Rough figures, taken from calculations and perturbed at random

We ran approximate HSE06 on Ga on Si's site next to Ti on Si's site in 4H-SiC (space group P63mc) and found that its stabilization energy of the pair in Ga_Si(0) + Ti_Si(0) → Ga_Si–Ti_Si(0) is 0.02 eV. When a vacancy left by a missing O atom paired with Y occupying one Zr site at nearest-neighbour distance in monoclinic ZrO2 (space group P21/c) is calculated with approximate HSE06, the charge-conserving binding energy for Y_Zr(-1) + v_O(+2) → Y_Zr–v_O(+1) is 0.7 eV. When the nearest-neighbour pair of the O-on-N substitution and substitutional Ti on the Al site in wurtzite AlN is calculated with approximate HSE06, the binding energy evaluated at the conduction band's bottom is 0.85 eV. When the 1NN complex of Al substituting for Si with the Si-on-Hf substitution in HfSiO4 (space group I41/amd) is calculated with approximate HSE06 (remark: Al_Si–Si_Hf can rearrange into a lower defect), the charge-neutral pair binding energy is 1.2 eV. We ran approximate HSE06 on Zn substituting for Al as a nearest neighbour of C occupying one Al site in α-Al2O3 and found that its binding energy (positive if they attract) (C_Al(+2) + Zn_Al(+1) → C_Al–Zn_Al(+3)) is 0.63 eV. When Ge on the Si sublattice next to Mg occupying one Si site in alpha-quartz SiO2 (space group P3221) is calculated with approximate HSE06, the binding energy associated with Ge_Si(0) + Mg_Si(-2) → Ge_Si–Mg_Si(-2) is 0.52 eV. We ran approximate HSE06 on one N atom in an interstitial position in the first coordination shell of a single S atom replacing O in monoclinic HfO2 (space group P21/c) (remark: S_O–N_i(-1) can rearrange into a lower defect; S_O–N_i can rearrange into a lower defect; N_i can rearrange into a lower defect; a level of S_O–N_i may be missing) and found that its charge-conserving binding energy for S_O(0) + N_i(-1) → S_O–N_i(-1) is 0.21 eV. When the Cu_Ga substitutional defect and Sn substituting for Ga side by side in zinc-blende GaAs is calculated with approximate HSE06, the binding energy, neutral complex from neutral partners is 1.15 eV. We ran approximate HSE06 on the B_Si-C_N complex in β-Si3N4 and found that its E_B (neutral) is 1.05 eV. We ran approximate HSE06 on F on N's site next to S on N's site in wurtzite GaN and found that its pair binding energy for a Fermi level at the conduction band's bottom is 0.54 eV.